Surrogate-model predictions

Task: estimate the estimated r²SCAN+rVV10 result for a film of rhombohedral B6As (01-12) on cubic ZrO2 (111).
Answer: work of separation 1.8 J m-2

Task: estimate the estimated r²SCAN+rVV10 result for P63/mmc Ru(0001) on P63/mmc Ti3Al(0001).
Answer: work of separation 5.6 J m-2